Estimates from a network trained on simulations for known or invented materials:

With ML-r2SCAN+rVV10, we obtain for Bi<sub>4</sub>PtRh<sub>3</sub>SrK (001) in Pm a surface energy of 0.66 J/m2.

Calculations on Ti<sub>15</sub>Mg<sub>2</sub>Ca<sub>3</sub>Sr<sub>10</sub>O<sub>45</sub> in P4/mmm with ML-HSE yield a predicted band gap of 3.37 eV.

With ML-r²SCAN, we obtain for intermetallic TmTi<sub>2</sub>Pd<sub>9</sub> in P4/mmm a shear modulus of 84 GPa.

Calculations on a neutral platinum-site vacancy in Fr<sub>7</sub>SiPt<sub>7</sub>I<sub>7</sub>O<sub>44</sub> in Pm (Pt-rich) with ML-r²SCAN yield a defect formation energy of 5.31 eV.

With ML-r²SCAN, we obtain for intermetallic SnGaSc (110) in F-43m a surface energy of 0.69 J/m2.

Calculations on Ba3Zr5IrO7 in Pnnm with ML-HSE yield a predicted band gap of 0.00 eV.

Calculations on ZrOs<sub>2</sub> deposited on β-Ga<sub>2</sub>O<sub>3</sub> (001) with ML-r2SCAN with HSE06 band edges (remark: this method failed a lab check) yield an electron barrier of 0.05 eV.

Calculations on intermetallic ScYPdPt in Pmmm with ML-r²SCAN yield a shear modulus of 38.2 GPa.